Predictions of a model fitted to DFT for known or invented materials (not calculations):

At the ML-r²SCAN level, Ba₂Cr₁₄Si₄N₃ in P4/mbm, #127 shows a formation energy of -0.28 eV per atom.
At the ML-r²SCAN level, Cd₂W₂C₃ in C2/m, #12 shows a formation energy of 0.06 eV per atom.
At the ML-GGA-PBEsol level, NiCu₃Ga in I4mm, #107 shows a formation energy of -0.14 eV per atom.
At the ML-GGA-PBEsol level, Y₂Mg₄Ga₂WC in P23, #195 shows a formation energy of -0.19 eV per atom.
According to ML-r²SCAN, ZrCu₂Co₂ in I-42m, #121 has a formation energy of -0.06 eV per atom.
According to ML-r²SCAN, Cr₃BeB₁₆ in P2/m, #10 has a formation energy of -0.17 eV per atom.
At the ML-r²SCAN level, TiSnAsIr₂Rh in I-4m2, #119 shows a formation energy of -0.60 eV per atom.
At the ML-r²SCAN level, Li₂Re₂Ag₂O in I4/mmm, #139 shows a formation energy of -0.48 eV per atom.